Read every value below as a machine-learned estimate of what the stated method would give, not as a calculation or measurement. Some random noise has been added.

If ML-estimated r2SCAN is used for one N atom in place of a host Ge atom at the buried interface of Hf-covered Ge(110) (remark: an idealized interface), the resulting segregation energy (dopant energy at the best interface site minus that inside the semiconductor) is -4.1 eV.
Entry for Ru at an interstitial site at the interface between PtGe and Si(111) (remark: an idealized interface): ML-estimated r2SCAN segregation energy (best interface site versus semiconductor bulk, negative values favour pile-up) = -1.39 eV.
Checked the ML-estimated r2SCAN interfacial dopant segregation energy for an interface between ZrGe2 (C49) and Si(001) containing one B atom in an interstitial position (remark: an idealized interface) and got about -2.1 eV.
If you need the interfacial segregation energy (energy at the preferred interface site, taking the semiconductor interior as zero) for an extra Li atom between lattice sites at the interface of Ca on Si(111) (remark: an idealized interface), ML-estimated r2SCAN gives about -0.06 eV.
For reference, the ML-estimated r2SCAN best-site segregation energy (interface minus semiconductor interior) for B on a host lattice site sitting between the VNi3 (relaxed from COD 1537762) film and the Ge(110) surface (remark: an idealized interface) is about -0.67 eV.
For the interfacial dopant segregation energy for interstitial vanadium in the interfacial region of ZrSi2/Ge(110) (remark: an idealized interface), the ML-estimated r2SCAN value is about -3.3 eV.
Going by ML-estimated r2SCAN, the segregation energy (best interface site versus semiconductor bulk, negative values favour pile-up) for an extra Zr atom between lattice sites placed at the Fe3Si-on-SiGe(110) interface (remark: an idealized interface) should be -2.4 eV.
The ML-estimated r2SCAN interface segregation energy for an extra Zr atom between lattice sites at the junction of amorphous La0.6Al0.4O1.5 and Ge(001) (remark: an idealized interface; a learned potential made the glass) is -6.8 eV.
[ML-estimated r2SCAN] The best-site segregation energy (interface minus semiconductor interior) for an extra Pt atom between lattice sites where La meets Ge(111) (remark: an idealized interface) is about -3.3 eV.
This section concerns an interstitial Fe atom at the buried interface of amorphous B0.9Hf0.1O1.55-covered Si(001) (remark: an idealized interface; a learned potential made the glass), whose energy of segregation (dopant at the optimal interface site minus dopant in the semiconductor) in ML-estimated r2SCAN is about 0.1 eV.
In the ML-estimated r2SCAN description of a single Na interstitial at the interface of CaGe2 (CaSi2 type) on Si(111) (remark: an idealized interface), the segregation energy is -0.1 eV.
At the ML-estimated r2SCAN level, the energy of segregation (dopant at the optimal interface site minus dopant in the semiconductor) for an interstitial Cr atom at the junction of Hf and Ge(001) (remark: an idealized interface) is -2.5 eV.
Method: ML-estimated r2SCAN; property: segregation energy (negative when the best interface site is more stable than a site inside the semiconductor); structure: the N_i defect in the interfacial region of Ag/SiGe(001) (remark: an idealized interface); value: -0.4 eV.
The interfacial segregation energy (energy at the preferred interface site, taking the semiconductor interior as zero) obtained with ML-estimated r2SCAN for Mg on a host lattice site at the buried interface of Sc2Pt (relaxed from COD 2106085)-covered Si(001) (remark: an idealized interface) is -3.3 eV.
For substitutional Te on the Ge site at the Ge(001) face beneath a layer of V (bcc) (remark: an idealized interface), we find the ML-estimated r2SCAN best-site segregation energy (interface minus semiconductor interior) to be -2.0 eV.
Here the interfacial dopant segregation energy for one In atom in place of a host Si atom where LaSi2 meets SiGe(001) (remark: an idealized interface) is given by ML-estimated r2SCAN as -1.3 eV.
